# Properties predicted by machine learning for possibly hypothetical materials (not calculations)

triclinic Bi2Cd3O6 in P-1
functional: ML-r²SCAN
predicted energy gap: 2.51 eV

orthorhombic RaAlF5 in P212121
functional: ML-r²SCAN
hole effective mass m_p*: 14.9 mₑ

monoclinic Li2SnSe3(100) in P21/c
functional: ML-r²SCAN+rVV10
ionization potential (IP): 5.62 eV

triclinic Mg3Sc3Al3Se8S4 in P-1
functional: ML-r²SCAN
predicted energy gap: 1.90 eV